A fitted model's guesses:

| Formula | Symmetry | Theory | Predicted band-gap energy [eV] |
|---|---|---|---|
| Fe5Al2Ge | #129 | ML-r2SCAN | 0.00 |
| K2Si2Se5 | #63 | ML-r2SCAN | 2.74 |
| Cu2Cd2O5Br2 | #81 | ML-r2SCAN | 0.36 |
| BeFeSiO4 | #146 | ML-r2SCAN+U | 3.10 |
| Ge4(CO3)Au6·H2O | #11 | ML-r2SCAN+rVV10 | 0.00 |
| Zr9Sc6Ta6Tc4C25 | #166 | ML-r2SCAN | 0.00 |
| Al2In2SnTe7 | #19 | ML-r2SCAN+rVV10 | 1.26 |
| In4CoRh3S12 | #4 | ML-r2SCAN | 0.82 |